ML-r²SCAN+rVV10 gives As2O5 (110) in P21/c a γ_surf of 0.8 J m-2.
ML-r2SCAN meta-GGA predicts that amorphous Al-Ti-Si-Sc-O (cation ratio Al:Ti:Si:Sc = 60:18:11:11) (remark: a learned potential made the glass) has a predicted bandgap with tail states of 3.3 eV.
ML-PBEsol+SOC predicts that SrSb in Cmcm has an electron-phonon resistivity at 300 K of 53 μΩ-cm.
ML-r²SCAN+rVV10 gives the (010) surface of GaSeBr in Pca21 an ionisation energy of 7.2 eV.